Approximate values from a learned model for real and hypothetical materials (not first-principles results)

crystal  space group  system  theory  remark  result
I4̄2d AgGaS₂(101)/R3̄m YOF(0001) heterojunction  -  -  ML-r2SCAN+rVV10 with HSE06 band edges  -  valence offset (film less substrate) 1.9 eV
cerium lead silicide Ce₅Pb₃Si  P6₃/mcm  (213̄0) slab  ML-r2SCAN  -  work function 3.7 eV
tin bismuth sulfide SnBiS  Pnna  sulfur vacancy defect (Vac_S)  ML-HSE06  further charges may be stable  transition level above valence band (0/-1) 1.0 eV
double-layer TiTeSe  -  -  ML-r2SCAN+rVV10  this method failed a lab check  work of separation 0.33 J/m²